orthorhombic ZrSi(001) deposited on cubic GaSb(100) by ML-r2SCAN+rVV10 with HSE06 band edges (remark: this method failed a lab check) → n-type Schottky barrier 0.59 eV
Co(0001)/anti-CdI2-type Nb2C(01−11) by ML-r2SCAN+rVV10 (remark: this method failed a lab check) → W_sep 3.97 J/m2